At the ML model of a dielectric-dependent hybrid + SOC level, the junction between β-Al1.5In0.25Ga0.25O3 and β-Al0.75In0.25GaO3 on a (−201) β-Al0.5Ga1.5O3 substrate (remark: this method failed a lab check) shows a valence band discontinuity ΔEv (positive if higher in β-Al1.5In0.25Ga0.25O3) of -0.23 eV. At the ML model of a dielectric-dependent hybrid + SOC level, NaTa0.25Sb0.75O3/BiAl0.25Sc0.75O3 on AgNbO3(001) (remark: this method failed a lab check) shows a valence band discontinuity ΔEv (positive if higher in NaTa0.25Sb0.75O3) of -1.54 eV. At the ML model of a dielectric-dependent hybrid + SOC level, the junction between La0.5Y0.5ScO3 and KTa0.75Nb0.25O3 on a (001) La0.5Y0.5ScO3 substrate (remark: this method failed a lab check) shows a valence band discontinuity ΔEv (positive if higher in La0.5Y0.5ScO3) of -0.07 eV. At the ML model of a dielectric-dependent hybrid + SOC level, the junction between Y0.5Bi0.5Sc0.75Lu0.25O3 and CaZr0.75Ti0.25O3 on a (001) CaZr0.75Ti0.25O3 substrate (remark: this method failed a lab check) shows a valence band discontinuity ΔEv (positive if higher in Y0.5Bi0.5Sc0.75Lu0.25O3) of 1.34 eV. At the ML model of a dielectric-dependent hybrid + SOC level, the junction between BiScO3 and K0.5Na0.5Ta0.25Nb0.75O3 on a (001) NaTa0.25Sb0.75O3 substrate (remark: this method failed a lab check) shows a valence band discontinuity ΔEv (positive if higher in BiScO3) of 1.07 eV. According to an ML model of a dielectric-dependent hybrid + SOC, KTa0.75Sb0.25O3/KTaO3 on LaLu0.75Y0.25O3(001) (remark: this method failed a lab check) has a valence band discontinuity ΔEv (positive if higher in KTa0.75Sb0.25O3) of -0.14 eV. At the ML model of a dielectric-dependent hybrid + SOC level, the junction between LaInO3 and BaSnO3 on a (001) PbSnO3 substrate (remark: this method failed a lab check) shows a valence band discontinuity ΔEv (positive if higher in LaInO3) of 0.69 eV. At the ML model of a dielectric-dependent hybrid + SOC level, the junction between La0.5Bi0.5ScO3 and SrZr0.25Sn0.75O3 on a (001) KNb0.5Sb0.5O3 substrate (remark: this method failed a lab check) shows a valence band discontinuity ΔEv (positive if higher in La0.5Bi0.5ScO3) of 1.53 eV. At the ML model of a dielectric-dependent hybrid + SOC level, the junction between β-(Al0.75In0.25)2O3 and β-Al0.5In0.25Ga1.25O3 on a (001) β-Al0.25In0.25Ga1.5O3 substrate (remark: this method failed a lab check) shows a valence band discontinuity ΔEv (positive if higher in β-Al1.5In0.5O3) of -0.36 eV. According to an ML model of a dielectric-dependent hybrid + SOC, the junction between AgTaO3 and CaTiO3 on a (001) KTaO3 substrate (remark: this method failed a lab check) has a valence band discontinuity ΔEv (positive if higher in AgTaO3) of 0.47 eV. According to an ML model of a dielectric-dependent hybrid + SOC, the junction between Sr0.5Pb0.5TiO3 and SrHf0.75Sn0.25O3 on a (001) SrHf0.75Sn0.25O3 substrate (remark: this method failed a lab check) has a valence band discontinuity ΔEv (positive if higher in Sr0.5Pb0.5TiO3) of 1.50 eV. According to an ML model of a dielectric-dependent hybrid + SOC, the junction between β-(Al0.375Ga0.625)2O3 and β-AlIn0.5Ga0.5O3 on a (001) β-Al0.75Ga1.25O3 substrate (remark: this method failed a lab check) has a valence band discontinuity ΔEv (positive if higher in β-Al0.75Ga1.25O3) of -0.21 eV. At the ML model of a dielectric-dependent hybrid + SOC level, the junction between β-Al0.25In0.25Ga1.5O3 and β-(Al0.375Ga0.625)2O3 on a (010) β-Al0.25In0.25Ga1.5O3 substrate (remark: this method failed a lab check) shows a valence band discontinuity ΔEv (positive if higher in β-Al0.25In0.25Ga1.5O3) of -0.02 eV. According to an ML model of a dielectric-dependent hybrid + SOC, the junction between β-(Al0.25Ga0.75)2O3 and β-AlIn0.5Ga0.5O3 on a (001) β-Al0.75Ga1.25O3 substrate (remark: this method failed a lab check) has a valence band discontinuity ΔEv (positive if higher in β-Al0.5Ga1.5O3) of -0.13 eV. At the ML model of a dielectric-dependent hybrid + SOC level, the junction between KTa0.75Nb0.25O3 and Sr0.5Pb0.5HfO3 on a (001) Ba0.5Sr0.5TiO3 substrate (remark: this method failed a lab check) shows a valence band discontinuity ΔEv (positive if higher in KTa0.75Nb0.25O3) of -1.03 eV. At the ML model of a dielectric-dependent hybrid + SOC level, the junction between Ba0.5Pb0.5TiO3 and Ca0.5Pb0.5HfO3 on a (001) Ba0.5Ca0.5HfO3 substrate (remark: this method failed a lab check) shows a valence band discontinuity ΔEv (positive if higher in Ba0.5Pb0.5TiO3) of -0.21 eV. At the ML model of a dielectric-dependent hybrid + SOC level, β-Al1.5In0.25Ga0.25O3/β-Al0.5In0.25Ga1.25O3 on β-Ga2S3(010) (remark: this method failed a lab check) shows a valence band discontinuity ΔEv (positive if higher in β-Al1.5In0.25Ga0.25O3) of -0.33 eV. According to an ML model of a dielectric-dependent hybrid + SOC, the junction between KTaO3 and NaNb0.75Sb0.25O3 on a (001) SrZr0.25Ti0.75O3 substrate (remark: this method failed a lab check) has a valence band discontinuity ΔEv (positive if higher in KTaO3) of 0.00 eV. At the ML model of a dielectric-dependent hybrid + SOC level, the junction between AgNbO3 and Ba0.5Ca0.5Hf0.75Ge0.25O3 on a (001) SrHfO3 substrate (remark: this method failed a lab check) shows a valence band discontinuity ΔEv (positive if higher in AgNbO3) of 1.16 eV. According to an ML model of a dielectric-dependent hybrid + SOC, the junction between SrZr0.25Sn0.75O3 and SrSnO3 on a (001) BaSn0.75Ti0.25O3 substrate (remark: this method failed a lab check) has a valence band discontinuity ΔEv (positive if higher in SrZr0.25Sn0.75O3) of 0.03 eV. According to an ML model of a dielectric-dependent hybrid + SOC, the junction between β-Al1.25In0.5Ga0.25O3 and β-(In0.125Ga0.875)2O3 on a (001) β-Al0.5Ga1.5O3 substrate (remark: this method failed a lab check) has a valence band discontinuity ΔEv (positive if higher in β-Al1.25In0.5Ga0.25O3) of -0.11 eV. According to an ML model of a dielectric-dependent hybrid + SOC, SrHfO3/BiGa0.5Lu0.5O3 on KNbO3(001) (remark: this method failed a lab check) has a valence band discontinuity ΔEv (positive if higher in SrHfO3) of -1.30 eV. According to an ML model of a dielectric-dependent hybrid + SOC, KNbO3/Sr0.5Ca0.5ZrO3 on BiLuO3(001) (remark: this method failed a lab check) has a valence band discontinuity ΔEv (positive if higher in KNbO3) of 0.77 eV. At the ML model of a dielectric-dependent hybrid + SOC level, SrHf0.5Sn0.5O3/KTa0.5Sb0.5O3 on BaSn0.5Ti0.5O3(001) (remark: this method failed a lab check) shows a valence band discontinuity ΔEv (positive if higher in SrHf0.5Sn0.5O3) of -0.21 eV. At the ML model of a dielectric-dependent hybrid + SOC level, the junction between Ba0.5Ca0.5SnO3 and SrTiO3 on a (001) SrSnO3 substrate (remark: this method failed a lab check) shows a valence band discontinuity ΔEv (positive if higher in Ba0.5Ca0.5SnO3) of -1.00 eV. At the ML model of a dielectric-dependent hybrid + SOC level, the junction between β-Al0.25In0.25Ga1.5O3 and β-Al0.75In0.5Ga0.75O3 on a (010) β-In0.25Ga1.75O3 substrate (remark: this method failed a lab check) shows a valence band discontinuity ΔEv (positive if higher in β-Al0.25In0.25Ga1.5O3) of 0.00 eV. At the ML model of a dielectric-dependent hybrid + SOC level, the junction between SrZrO3 and Ca0.5Pb0.5Zr0.5Hf0.5O3 on a (001) K0.5Ag0.5TaO3 substrate (remark: this method failed a lab check) shows a valence band discontinuity ΔEv (positive if higher in SrZrO3) of -1.58 eV. According to an ML model of a dielectric-dependent hybrid + SOC, the junction between β-Al1.5In0.25Ga0.25O3 and β-AlGaO3 on a (001) β-Al0.5In0.25Ga1.25O3 substrate (remark: this method failed a lab check) has a valence band discontinuity ΔEv (positive if higher in β-Al1.5In0.25Ga0.25O3) of -0.18 eV. At the ML model of a dielectric-dependent hybrid + SOC level, the junction between LaScO3 and Sr0.5Pb0.5TiO3 on a (001) La0.5Y0.5Ga0.75In0.25O3 substrate (remark: this method failed a lab check) shows a valence band discontinuity ΔEv (positive if higher in LaScO3) of -1.03 eV. At the ML model of a dielectric-dependent hybrid + SOC level, the junction between NaTaO3 and Ba0.5Pb0.5TiO3 on a (001) Ba0.5Sr0.5TiO3 substrate (remark: this method failed a lab check) shows a valence band discontinuity ΔEv (positive if higher in NaTaO3) of -1.12 eV. At the ML model of a dielectric-dependent hybrid + SOC level, LaScO3/La0.5Bi0.5Al0.25Sc0.75O3 on SrTiO3(001) (remark: this method failed a lab check) shows a valence band discontinuity ΔEv (positive if higher in LaScO3) of -0.80 eV. According to an ML model of a dielectric-dependent hybrid + SOC, the junction between Ba0.5Ca0.5ZrO3 and LaYO3 on a (001) La0.5Bi0.5In0.5Y0.5O3 substrate (remark: this method failed a lab check) has a valence band discontinuity ΔEv (positive if higher in Ba0.5Ca0.5ZrO3) of -0.40 eV.